Estimated by a model fitted to DFT

crystal  method  work of separation per unit area [J/m^2]
CsAuCl₃(112)/AlNbO₄(110) junction  ML-estimated r²SCAN+rVV10  0.5
cubic CdS(100)/Ge(110) junction  ML-estimated r²SCAN+rVV10  1.5
Pm-3m MgAg(100) on Pm-3m HoHg(110)  ML-estimated r²SCAN+rVV10  1.9
Pm-3m TmTl(111) on Pm-3m LuMg(110)  ML-estimated r²SCAN+rVV10  2